Machine-learning estimates, not calculations

{"formula": "Pr₂O₃(110) [Ia-3] grown on YFeO₃(001) [Pnma]", "xc": "ML-r2SCAN+rVV10", "work of separation [J/m2]": 1.83}
{"formula": "Bi₂Ru₂O₇(111) [Fd-3m] grown on CdSe(10-10) [P6₃mc]", "xc": "ML-r2SCAN+rVV10", "remark": "this method failed a lab check: work of separation", "work of separation [J/m2]": 0.65}
{"formula": "R-3m LiPb(01-12) on P-6m2 WN(10-10)", "xc": "ML-r2SCAN+rVV10", "work of separation [J/m2]": 1.13}
{"formula": "P63/mmc Ru(10-10) on R-3m B(11-20)", "xc": "ML-r2SCAN+rVV10", "remark": "this method failed a lab check: work of separation", "work of separation [J/m2]": 4.46}
{"formula": "MoTe₂(001) [P2₁/m] grown on Rh(110) [Fm-3m]", "xc": "ML-r2SCAN+rVV10", "work of separation [J/m2]": 1.81}
{"formula": "MoGe₂(101) [Pnma] grown on RbI(100) [Fm-3m]", "xc": "ML-r2SCAN+rVV10", "remark": "this method failed a lab check: work of separation", "work of separation [J/m2]": 0.63}
{"formula": "Al(100) [Fm-3m] grown on Ba₂ZnSb₂(010) [Ibam]", "xc": "ML-r2SCAN+rVV10", "remark": "this method failed a lab check: work of separation", "work of separation [J/m2]": 0.74}
{"formula": "InTe(110) [Fm-3m] grown on AlSb(110) [F-43m]", "xc": "ML-r2SCAN+rVV10", "remark": "this method failed a lab check: work of separation", "work of separation [J/m2]": 0.91}
{"formula": "ZnAs(100) [Pbca] grown on MgSc₂S₄(100) [Fd-3m]", "xc": "ML-r2SCAN+rVV10", "work of separation [J/m2]": 1.12}
{"formula": "ThTe(110) [Pm-3m] grown on Hf₂Te(001) [C2/m]", "xc": "ML-r2SCAN+rVV10", "work of separation [J/m2]": 1.39}
{"formula": "Pm-3n Cr3Si(100) on Im-3m Li(110)", "xc": "ML-r2SCAN+rVV10", "work of separation [J/m2]": 2.21}
{"formula": "ZrIr₃(110) [Pm-3m] grown on MoC(11-20) [P-6m2]", "xc": "ML-r2SCAN+rVV10", "work of separation [J/m2]": 5.2}
{"formula": "Nb₃Ge(111) [Pm-3n] grown on Sb₂Te₂Se(0001) [R-3m]", "xc": "ML-r2SCAN+rVV10", "remark": "this method failed a lab check: work of separation", "work of separation [J/m2]": 2.38}
{"formula": "R-3c Ti2O3(01-12) on F-43m ZnSe(110)", "xc": "ML-r2SCAN+rVV10", "remark": "this method failed a lab check: work of separation", "work of separation [J/m2]": 0.57}
{"formula": "NbAs₂(10-1) [C2/m] grown on Ca₂V₂O₇(001) [P-1]", "xc": "ML-r2SCAN+rVV10", "remark": "this method failed a lab check: work of separation", "work of separation [J/m2]": 0.45}
{"formula": "R-3c InF3(0001) on Fm-3m CeO2(111)", "xc": "ML-r2SCAN+rVV10", "work of separation [J/m2]": 0.79}
{"formula": "Ba₂In₂O₅(100) [Ima2] grown on Ba₂ZrO₄(001) [I4/mmm]", "xc": "ML-r2SCAN+rVV10", "work of separation [J/m2]": 1.3}
{"formula": "AgCd₂GaS₄(100) [Pmn2₁] grown on Ba₂ZnAs₂(010) [Ibam]", "xc": "ML-r2SCAN+rVV10", "work of separation [J/m2]": 1.06}
{"formula": "Sb₂Te(0001) [P-3m1] grown on Fe₄N(100) [Pm-3m]", "xc": "ML-r2SCAN+rVV10", "work of separation [J/m2]": 2.04}
{"formula": "AlN(10-10) [P6₃mc] grown on Ca₂Al₂O₅(010) [Ima2]", "xc": "ML-r2SCAN+rVV10", "work of separation [J/m2]": 2.99}
{"formula": "BAs(111)A [F-43m] grown on ZnFe₂O₄(111) [Fd-3m]", "xc": "ML-r2SCAN+rVV10", "work of separation [J/m2]": 1.63}
{"formula": "MoO₂(100) [P4₂/mnm] grown on MgCu₂(111) [Fd-3m]", "xc": "ML-r2SCAN+rVV10", "work of separation [J/m2]": 2.08}
{"formula": "TaN(11-20) [P-62m] grown on TbMg(110) [Pm-3m]", "xc": "ML-r2SCAN+rVV10", "work of separation [J/m2]": 3.08}
{"formula": "Mo₂N(100) [I4₁/amd] grown on MgPd(110) [Pm-3m]", "xc": "ML-r2SCAN+rVV10", "work of separation [J/m2]": 2.57}